Formula	Space group	System	Method	Remark	Result
amorphous Ti0.7Al0.3O1.85 on a GaN substrate	-	-	ML-r²SCAN with hybrid band edges	a learned potential made the glass; this method failed a lab check	ΔE_c (Ti0.7Al0.3O1.85 relative to GaN) 0.94 eV
ThCu2Ga3 intermetallic	P6/mmm	Cu vacancy migration, path: the easiest	ML-r²SCAN on a learned potential's paths	-	migration energy 1.28 eV
Ta14H16CuN8O10	P-1	-	ML-HSE06	-	estimated energy gap 0.08 eV
Fe8Al4Sc3MgLa2(0001) surface	R3m	-	ML-r2SCAN	-	H adsorption energy (r2SCAN) -0.80 eV
YCu2ZnAl intermetallic	P4/nmm	-	ML-r2SCAN	-	shear elastic modulus 28.5 GPa
Al3Ga3B2Te12	P31m	-	ML-G0W0 with spin-orbit coupling	-	estimated energy gap 1.08 eV
Pm-3m ScRh3(100) on P63mc MgTe(10-10)	-	-	ML-r²SCAN+rVV10 with HSE06 band edges	this method failed a lab check	electron Schottky barrier 1.57 eV
Mn2OsAu3 intermetallic	P4/mmm	(100) surface	ML-r2SCAN	-	surface formation energy 1.51 J/m2
crystalline Zr3MoN4 on amorphous SiO2	-	-	ML-r2SCAN	a learned potential made the glass	unrelaxed W_sep 1.33 J/m2
Y10C3Sb4	I4/mmm	-	ML-r2SCAN	-	bulk modulus B 79 GPa
Sn3RuS4	P63mc	(11-20) surface	ML-r2SCAN	-	IP 4.95 eV
elpasolite-type N2H8NaInF6	-	-	ML-HSE06	-	electronic part of the relative permittivity (ε_el) 2.06
Ca3SbBO3	P6_3/mmc	-	ML-r2SCAN	-	electronic part of the relative permittivity (ε_el) 4.98
MgSe/In0.125Ga0.875As0.5P0.5 interface (substrate: MgS0.9375Te0.0625(001))	-	-	ML-HSE06 + spin-orbit coupling	this method failed a lab check	E_c(In0.125Ga0.875As0.5P0.5) - E_c(MgSe) -0.38 eV
a-Mg–Zr–O (27.7 at.% Mg, 14.9 at.% Zr and 57.4 at.% O)	-	-	ML-r²SCAN+rVV10	a learned potential made the glass	dens. 4.11 g/cm^3
lithium zinc gallium selenide LiZn2GaSe4	I-42m	-	ML-HSE06	-	electronic part of the relative permittivity (ε_el) 5.66